Machine-learning estimates, not calculations

ML-predicted r2SCAN+rVV10 gives Pm-3m ThRh3(111) on Pnnm FeAs2(001) (remark: this method failed a lab check: work of separation) a work of separation per unit area of 3.57 J m-2.
ML-predicted r2SCAN+rVV10 gives Pm-3m YZn(110) on Pmmn Cu3Ge(100) a work of separation per unit area of 2.61 J m-2.
ML-predicted r2SCAN+rVV10 predicts that cubic VN(100)/tetragonal Pb2ZrTiO6(110) [perovskite (100)] (remark: this method failed a lab check: work of separation) has a work of separation per unit area of 2.42 J m-2.
ML-predicted r2SCAN+rVV10 gives hexagonal WN(0001)/rutile RuO2(100) a work of separation per unit area of 4.83 J m-2.
ML-predicted r2SCAN+rVV10 gives rhombohedral Y2C(0001)/cubic CoSi2(111) a work of separation per unit area of 3.81 J m-2.
ML-predicted r2SCAN+rVV10 predicts that CrB-type NiB(111)/orthorhombic CsO(010) (remark: this method failed a lab check: work of separation) has a work of separation per unit area of 0.69 J m-2.
ML-predicted r2SCAN+rVV10 predicts that TiSi2(001) (Fddd)/hexagonal Ta2GaC(0001) has a work of separation per unit area of 4.73 J m-2.
ML-predicted r2SCAN+rVV10 gives hexagonal Nb3Se4(10-10)/orthorhombic Co2Si(001) a work of separation per unit area of 1.86 J m-2.
ML-predicted r2SCAN+rVV10 predicts that Fm-3m TbAs(100) on R-3m Ba3P2O8(0001) (remark: this method failed a lab check: work of separation) has a work of separation per unit area of 0.4 J m-2.
ML-predicted r2SCAN+rVV10 gives Pm-3m PrMg(110) on Fd-3m La2Hf2O7(110) (remark: this method failed a lab check: work of separation) a work of separation per unit area of 0.89 J m-2.
ML-predicted r2SCAN+rVV10 gives Pmmn TaNi3(010) on P212121 BaGeO3(001) (remark: this method failed a lab check: work of separation) a work of separation per unit area of 1.6 J m-2.
ML-predicted r2SCAN+rVV10 gives trigonal Ni2In3(10-10)/bcc Na(100) a work of separation per unit area of 1.43 J m-2.
ML-predicted r2SCAN+rVV10 gives skutterudite CoSb3(110)/cubic TiPtSn(110) a work of separation per unit area of 2.53 J m-2.
ML-predicted r2SCAN+rVV10 predicts that perovskite Ti3AlC(111)/CsCl-type HoHg(111) has a work of separation per unit area of 2.93 J m-2.
ML-predicted r2SCAN+rVV10 predicts that rhombohedral Bi4Se3(0001)/bcc Mo(100) has a work of separation per unit area of 2.8 J m-2.
ML-predicted r2SCAN+rVV10 predicts that the Na(110)–PtCoO2(11−20) interface (remark: this method has passed no lab check, and failed one on pairs that react) has an interface separation energy of 1.6 J m-2.
ML-predicted r2SCAN+rVV10 gives R-3c Ti2O3(11-20) on Fm-3m MgS(100) (remark: this method failed a lab check: work of separation) a work of separation per unit area of 0.67 J m-2.
ML-predicted r2SCAN+rVV10 gives Zn(0001) on YAlO3(001) (orthorhombic perovskite structure) (remark: this method failed a lab check: a work of adhesion's change between two substrates) an interface separation energy of 0.72 J m-2.
ML-predicted r2SCAN+rVV10 gives cubic TbHg(100)/cubic LaNi2(111) a work of separation per unit area of 2.73 J m-2.
ML-predicted r2SCAN+rVV10 gives cubic Mo3Ga(110)/rhombohedral InSe(0001) (remark: this method failed a lab check: work of separation) a work of separation per unit area of 1.78 J m-2.
ML-predicted r2SCAN+rVV10 predicts that cubic ZrN(100)/tetragonal CuInSe2(110) (remark: this method failed a lab check: work of separation) has a work of separation per unit area of 1.26 J m-2.
ML-predicted r2SCAN+rVV10 predicts that Fm-3m Co2MnSi(110) on P6/mmm MgB2(10-10) has a work of separation per unit area of 3.67 J m-2.
ML-predicted r2SCAN+rVV10 predicts that spinel ZnAl2S4(110)/cubic AlAs(110) has a work of separation per unit area of 0.72 J m-2.
ML-predicted r2SCAN+rVV10 predicts that the Ni(111)–α-cristobalite-structured SiO2(001) interface (remark: this method failed a lab check: a work of adhesion's change between two substrates) has an interface separation energy of 1.92 J m-2.